Output of a DFT surrogate for possibly hypothetical materials (not first-principles results).

At the ML-r²SCAN level, LaPt2Zn2 (space group I4/mmm) shows a reflectance at a wavelength of 633 nm of 54.1 %.

At the ML-r²SCAN level, Li15Ca3Mg6Re4Ge2 (space group Fm-3m) shows a reflectance at a wavelength of 633 nm of 61.7 %.

According to ML-r²SCAN, Ti8Cu (space group I4/mmm) has a reflectance at a wavelength of 633 nm of 56.2 %.

According to ML-r²SCAN, PdTeZnAl (space group P4/m) has a reflectance at a wavelength of 633 nm of 40.0 %.

According to ML-r²SCAN, BaCa2Zn6Sb6 (space group P4/mcc) has a reflectance at a wavelength of 633 nm of 44.4 %.

At the ML-r²SCAN level, HfAu2Zn2 (space group I4/mmm) shows a reflectance at a wavelength of 633 nm of 58.4 %.

At the ML-r2SCAN+rVV10 level, As2SbF8 (space group C2/m) shows a reflectance at a wavelength of 633 nm of 9.5 %.

According to ML-r²SCAN, TiNb4Ge (space group Cmmm) has a reflectance at a wavelength of 633 nm of 60.4 %.